Estimates from a network trained on simulations for possibly hypothetical materials (not calculations)

Formula	Method	Remark	W_sep [J/m^2]
rhombohedral PtTe(0001)/cubic BaNbO3(100)	ML-r²SCAN+rVV10	this method failed a lab check	1.2